Estimates, from a fitted model

Columns: ML-estimated heat of formation [eV atom⁻¹]; ML-estimated incompressibility [GPa]; ML-estimated average atomic volume [Å³/atom]
RbBCl₄, -1.60 9 28.0
Al₂Sn₂O₇, -2.57 220 10.59
Li2MoP2S8, -0.75 22 21.6
TbZrTa3O11, -3.39 180 12.41
LiAlI₄ (lithium aluminum iodide), -1.03 12 37.8
Ag0.9Sn0.1 (P63/mmc), -0.03 90 17.61
CsY3F10 (P63mc), -4.27 70 14.77
GeH2, 0.15 10 14.25
NaPd₃, -0.14 120 15.63
CsSe₂, -0.80 12 37.4
SrOs2 (P63/mmc), 0.13 150 19.22
GeP₂ (germanium diphosphide), -0.11 42 18.50
Co₀.₁₁Mg₀.₈₉O, -2.87 160 9.49
NdHg₂Br₇, -1.23 19 32.5
LuCo2Si, -0.64 150 14.30
Mg₁₂P₃N₅, -0.88 90 14.20